Estimated by a model fitted to DFT

ML-r²SCAN+rVV10 run on ScTe(10-11) [P6₃/mmc]/Al(100) [Fm-3m] junction finished: work of separation = 1.68 J/m²
ML-r²SCAN+rVV10 run on Nb₃Sn(110) [Pm-3n]/YIr₂(110) [Fd-3m] junction finished: work of separation = 6.54 J/m²